Approximate values: calculated results with some random noise added.

Question: For a film of cubic CdSe(110) on monoclinic Cu2SnS3(010), what is the conduction band offset of CdSe with respect to Cu2SnS3 in approximate r2SCAN+rVV10 with HSE06 band edges? Answer: about 0.13 eV.
The approximate HSE06 prediction for the binding energy of the complex for (N_O–N_O)^{+} from N_O^{0} + N_O^{+} (positive if bound) of N on O's site next to N on O's site in rhombohedral LaAlO3 (R-3c) is 2.4 eV.
System: Ga-site Si complexed with As-site S in zinc blende gallium(III) arsenide; functional: approximate r²SCAN; double donor level (2+/+) above Ev: about 0.4 eV.
If you need the conduction band offset of Bi2MoO6 with respect to AlGaAs2 for Pca21 Bi2MoO6(100) on P-4m2 AlGaAs2(112) [zincblende (110)], approximate r2SCAN+rVV10 with HSE06 band edges gives -1.4 eV.
For Pm-3n Mo3Ge(100) on P42/ncm AuI(001) (remark: this method failed a lab check: a barrier's change between two metals on one substrate), the n-SBH expected from approximate r2SCAN+rVV10 with HSE06 band edges is 2.04 eV.
Approximate r2SCAN+rVV10 with HSE06 band edges | a film of cubic GaP(110) on cubic AlSb(110) | valence band offset of GaP with respect to AlSb | -0.60 eV
With the approximate r²SCAN functional, the ΔE (substituting for As in In0.5Al0.5As atomic layer 2, relative to the main interface site) for interfacial As-site Sb in the In0.5Al0.5As/In0.5Ga0.5As(001) heterostructure (impurity sheet density 1.44×10¹⁴ cm⁻²) works out to 0.2 eV.
